Estimates for ideal, clean interfaces

## Pmmn RuB2(100) on P21/m HfS3(001)
ML-r²SCAN+rVV10 results
remark: this method failed a lab check: work of separation
work of separation: 1.02 J/m²

## Ti2O(01-11) on TaN(10-10) [P-62m]
ML-r²SCAN+rVV10 results
work of separation: 4.53 J/m²

## tetragonal YSi2(103) on FeAl3Si2(100)
ML-r²SCAN+rVV10 results
work of separation: 1.73 J/m²

## AlInP2(112) [zincblende (110)] on Ba2CaWO6(112)
ML-r²SCAN+rVV10 results
work of separation: 1.3 J/m²